Compound  Functional  Remark  Electron barrier [eV]
ErSb(100)/BiF3(101) interface  ML-r2SCAN+rVV10 with HSE06 band edges  this method failed a lab check; 4f levels left out  0.87
Fm-3m Pd(100) on Pca21 Bi2MoO6(110)  ML-r2SCAN+rVV10 with HSE06 band edges  this method failed a lab check  0.70
Ti(10-10)/Ba2NF(10-14) interface  ML-r2SCAN+rVV10 with HSE06 band edges  this method failed a lab check  0.06
PtCoO2(0001)/RbCaF3(100) interface  ML-r2SCAN+rVV10 with HSE06 band edges  this method failed a lab check  2.45
Co2B(110)/CaCd2P2(0001) interface  ML-r2SCAN+rVV10 with HSE06 band edges  this method failed a lab check  0.72
MoC(11-20)/SrS(100) interface  ML-r2SCAN+rVV10 with HSE06 band edges  this method failed a lab check  0.81
Cmcm ZrSi(001) on Cmc21 Sr2Nb2O7(010)  ML-r2SCAN+rVV10 with HSE06 band edges  this method failed a lab check  -0.02
Co2AlSi2(0001)/SnO(001) interface  ML-r2SCAN+rVV10 with HSE06 band edges  this method failed a lab check  -0.22